Approximate values: calculated results with some random noise added.

Density functional theory with approximate r2SCAN+rVV10 with HSE06 band edges puts the conduction offset (film less substrate) for a film of MoO3 (100) (Pnma) on TiO2 (112) (I41/amd) at -1.59 eV.
In the case of the Si/Si0.75Ge0.25(001) heterostructure with Be replacing an interfacial Ge or Si atom (1.66×10¹⁴ cm⁻²) (remark: the alloy is an ordered stand-in), the segregation energy (from the interior of Si0.75Ge0.25) from approximate DFT (r2SCAN) is about 0.00 eV.
The transition level below conduction band (+2/0) for the point defect V_O in sinoite (Si2N2O), according to approximate hybrid DFT (HSE06), is about 5.24 eV.
For reference, the approximate r2SCAN (VASP, relaxed) segregation energy from the bulk for sulfur incorporated in place of silicon in amorphous Ti0.50(Si,Ge)0.50 contacting the Si0.5Ge0.5 substrate (site 18, adjacent to 7 Ti and 2 Ge, wide sample 4) is about -2.8 eV.
Evaluating the binding energy (positive if they attract) (between neutral defects) for a nearest-neighbor Ta_W–Cl_Se pair in 2H-WSe2 (P63/mmc) with approximate hybrid DFT (HSE06) gives about 1.7 eV.
For the conduction offset (film less substrate) for I-42d MgGeP2(100) on P63mc GaN(11-20), the approximate r2SCAN+rVV10 with HSE06 band edges value is about 1.45 eV.
Using approximate DFT (r2SCAN), we find that the partition energy (inside Si0.5Ge0.5 less inside Si) for substitutional S on Ge or Si sites at the Si0.5Ge0.5/Si(110) interface (1.19×10¹⁴ cm⁻²) (remark: the alloy is an ordered stand-in) is about -0.20 eV.
We report the approximate hybrid DFT (HSE06) transition level above valence band (+4/+3) for a nearest-neighbor N_O–N_O pair in m-ZrO2 as 1.1 eV.
Entry for Fd-3m Ti2C(100) on P4/nmm CaHCl(001) (remark: this method failed a lab check: a barrier's change between two metals on one substrate): approximate r2SCAN+rVV10 with HSE06 band edges electron barrier = 0.9 eV.
System: the Si/Si0.75Ge0.25(001) heterostructure with Te replacing an interfacial Ge or Si atom (0.83×10¹⁴ cm⁻²) (remark: the alloy is an ordered stand-in); functional: approximate DFT (r2SCAN); segregation energy (from the interior of Si): about 0.0 eV.
Entry for a nearest-neighbor S_N–C_N pair in AlN: approximate hybrid DFT (HSE06) binding energy (positive if they attract) (Fermi level at the conduction band's bottom) = about 0.4 eV.
In the case of Fe replacing Al or Ga at the interface of AlN grown on GaN(0001) (2.85×10¹⁴ cm⁻²), the segregation energy (from the interior of AlN) from approximate hybrid DFT (HSE06) is 0.01 eV.
For V_Ag-mediated Si_Ag diffusion in Ag, the solute-vacancy binding energy (positive if they attract) at the approximate DFT (r2SCAN) level of theory is 0.06 eV.
The segregation energy (from the interior of GaN) obtained with approximate hybrid DFT (HSE06) for an interstitial copper atom at the interface of AlN grown on (0001)-oriented GaN (2.85×10¹⁴ cm⁻²) is about 0.2 eV.
This section concerns tin diffusing interstitially in ZnO (2+ charge state), whose upper bound on the migration barrier (in all three dimensions) in approximate DFT (r2SCAN) is about 1.2 eV.
Next is a nearest-neighbor Al_Si–Al_Si pair in β-Si3N4, where approximate hybrid DFT (HSE06) puts the binding energy (positive if they attract) (between neutral defects) at about 0.23 eV.
Turning to a nearest-neighbor V_Zn–Na_Zn pair in ZnO (remark: the host may rearrange around Na_Zn–v_Zn(0)), the approximate hybrid DFT (HSE06) metastable transition level below conduction band (0/-1) amounts to about 1.7 eV.
